AuCa2Ga3Mg4 [P-4m2, tetragonal]; ML-r²SCAN; bandwidth of hyperbolic dispersion: 0.000 eV
AgIn3Ti12 [P4/mmm, tetragonal]; ML-r²SCAN; bandwidth of hyperbolic dispersion: 0.000 eV
Ca2LaYO4 [P2/m]; ML-r2SCAN+rVV10; bandwidth of hyperbolic dispersion: 0.001 eV
Al4In5Pt4 [I4/m, tetragonal]; ML-r²SCAN; bandwidth of hyperbolic dispersion: 0.000 eV